Machine-learning estimates, not calculations

Formula	Functional	Remark	W_sep [J m-2]
Mn2Au(001) on top of LaSeF(10-10)	ML-estimated r²SCAN+rVV10	this method failed a lab check: work of separation	0.7